compound & symmetry & method & refractive index n (λ = 589 nm) \\
\hline
double perovskite Gd$_{2}$MgTiO$_{6}$ & - & ML-r²SCAN shifted to the HSE06 gap & 2.1 \\
Ni$_{3}$Fe$_{2}$(SeO$_{3}$)$_{6}$ & P2$_{1}$/c, no. 14 & ML-r²SCAN+U shifted to the HSE06 gap & 2.1 \\
CrMn3O8 & C2/m & ML-r²SCAN+rVV10 shifted to the HSE06 gap & 2.9 \\
MgInHf$_{2}$Mn$_{2}$O$_{8}$ & Cmc2$_{1}$, no. 36 & ML-r²SCAN+U & 2.2 \\
Na$_{6}$ZrZnH$_{3}$F$_{9}$ & P$\bar{1}$, no. 2 & ML-r²SCAN shifted to the HSE06 gap & 1.5 \\
Cs$_{2}$LiRhF$_{6}$ & Fm$\bar{3}$m, no. 225 & ML-r²SCAN shifted to the HSE06 gap & 1.6 \\
MgSiAs$_{2}$ & I$\bar{4}$2d, no. 122 & an ML model of an independent-particle absorption spectrum (r²SCAN+rVV10, shifted to HSE06's gap) & 3.3 \\
Cs$_{2}$Nd$_{2}$HfTe$_{6}$ & C2/m, no. 12 & ML-r²SCAN+rVV10 shifted to the HSE06 gap & 3.1 \\
Bi$_{2}$MgMnSe$_{4}$Br$_{2}$ & C2/m, no. 12 & ML-r²SCAN shifted to the HSE06 gap & 3.4 \\
Cu$_{3}$(VO$_{4}$)$_{2}$ & R3, no. 146 & ML-r²SCAN shifted to the HSE06 gap & 2.3 \\
Rb$_{2}$RhI$_{2}$Br$_{4}$ & I4/mmm, no. 139 & ML-r²SCAN+U shifted to the HSE06 gap & 2.1 \\
RbPb$_{2}$PuBr$_{8}$ & P2/m, no. 10 & ML-r²SCAN+rVV10 shifted to the HSE06 gap & 1.9 \\
RbMg4P3 & P4/mmm & ML-r²SCAN shifted to the HSE06 gap & 2.7 \\
YSiMoO$_{6}$ & P312, no. 149 & ML-r²SCAN+U shifted to the HSE06 gap & 2.3 \\
CsRbCdSnTe$_{4}$ & C2/m, no. 12 & ML-r²SCAN+rVV10 shifted to the HSE06 gap & 2.9 \\
Cs$_{2}$KScSb$_{2}$ & Ibam, no. 72 & ML-r²SCAN+rVV10 shifted to the HSE06 gap & 3.1 \\